Calculated results with some random noise added

1. β-gallium oxide, pair made of a Ca atom occupying a Ga lattice site and a Fe atom occupying a Ga lattice site: approximate HSE06 hybrid DFT E_bind (positive means attraction) for Ca_Ga^0 + Fe_Ga^0 → (Ca_Ga–Fe_Ga)^0 0.85 eV
2. m-hafnium oxide, pair made of a Sn atom occupying a Hf lattice site and a Sn atom occupying a Hf lattice site: approximate HSE06 hybrid DFT trap level E_t − E_v (0/2−) 4.56 eV